ML-r2SCAN+rVV10 predicts that a (101) slab of Al4 Sr1 in I4/mmm has a surface energy γ of 1.0 J m⁻².

ML-DFT-PBEsol gives a (100) slab of Ca1 Mg1 O2 in P4/mmm an IP of 4.1 eV.

ML-DFT-r2SCAN predicts that a neutral Zr vacancy defect in C6 Sc4 Zr3 in R-3m (Zr-rich chemical potentials) has an energy of formation of 7.2 eV.

ML-r2SCAN+rVV10 with HSE06 band edges predicts that a tetragonal BaS3(101)/tetragonal AlInP2(100) [zincblende (110)] stack, coincidence cell 3 has a valence band lineup (film measured from the substrate) of -0.4 eV.

ML-r2SCAN+rVV10 predicts that Ba2 Mg2 O1 Sb2 in P63/mmc has a direction-averaged phonon thermal conductivity of the isotopically pure crystal at 300 K from the Boltzmann transport equation with r2SCAN of 4 W/mK.

ML-r2SCAN+rVV10 with HSE06 band edges gives a Ruddlesden-Popper Ba2ZrS4(001)/cubic ZnSe(100) stack a valence band lineup (film measured from the substrate) of -0.9 eV.

ML-DFT-r2SCAN gives a neutral Si vacancy defect in Ag2 Mg1 S3 Se1 Si1 in Cm (Si-rich chemical potentials) an energy of formation of 4.7 eV.

ML-r2SCAN+rVV10 predicts that amorphous As51Te49 (remark: a learned potential made the glass) has an E of 20 GPa.

ML-r2SCAN+U and HSE06 gives Mg1 Ni2 O8 V2 in C2/m a static k value of 9.

ML-r2SCAN+rVV10 with HSE06 band edges predicts that tetragonal TaO2(100)/cubic PbSe(100) (remark: this method failed a lab check) has a Schottky barrier height for electrons of -0.3 eV.

ML-r2SCAN+rVV10 gives melt-quenched amorphous (Ta2O5)0.351(TeO2)0.595(PbO)0.054 (remark: a learned potential made the glass) a formation energy E_f of -2.2 eV/atom.

ML-DFT-HSE06 predicts that Cs1 Ga1 Mg1 O4 Sn1 in P21 has a formation energy from the elements of -1.9 eV/atom.

ML-r2SCAN+rVV10 predicts that melt-quenched amorphous (Nb2O5)0.55(SiO2)0.279(TiO2)0.171 (remark: a learned potential made the glass) has an E of 67 GPa.

ML-r2SCAN+rVV10 predicts that Ag2TeI2Cl4 in I4/m has a conduction-band effective mass of 0.8 m0.

an ML model of the study of a defect (r2SCAN, against HSE06's band edges, with one trapped carrier's self-interaction removed) gives a N dopant on a Se site in Cl3 Li1 Se4 Si1 Sn3 in P63 (remark: further charges may be stable) an E_form (mid-gap Fermi level, growth conditions favoring the defect) of 1.9 eV.

ML-r2SCAN with HSE06 band edges gives an YSb contact to diamond(110) (remark: this method failed a lab check) a Schottky barrier height for electrons of 4.2 eV.